Predictions of a model fitted to DFT for real and hypothetical materials (not first-principles results):

ML-r2SCAN run on Sc4RhP2Al (R-3m) finished: B/G = 2.12
ML-r2SCAN run on BaMgThTiO6 (Pc) finished: energy offset between the first and second valence bands = 0.000 eV
ML-r2SCAN+rVV10 run on TbH2Cl (R-3m) finished: highest long-wavelength LO phonon frequency ω_LO = 1359 cm-1
ML-r2SCAN run on La2U2N7 (Fd-3m) finished: predicted band gap with SOC = 0.00 eV